CsWNSe2 (Pbcm) was studied in ML-r2SCAN, where its incompressibility equals 18.7 GPa.
Within ML-r2SCAN, In12B4Ir3Rh9 (I-4m2) is found to have an incompressibility of 160 GPa.
Within ML-r2SCAN, Sc4MnCr3Pt24 (P-3m1) is found to have an incompressibility of 225 GPa.
Within ML-r2SCAN, Nb2H (C222) is found to have an incompressibility of 186 GPa.
ZrNiZn4 (R3m) was studied in ML-r2SCAN, where its incompressibility equals 128 GPa.
Within ML-r2SCAN, Pd4PtZnF (P4/mmm) is found to have an incompressibility of 166 GPa.
Within ML-r2SCAN, ZnSi8P (P-3m1) is found to have an incompressibility of 87 GPa.
Within ML-r2SCAN+U, Ra6Ti8Co3IrO30 (C2/m) is found to have an incompressibility of 128 GPa.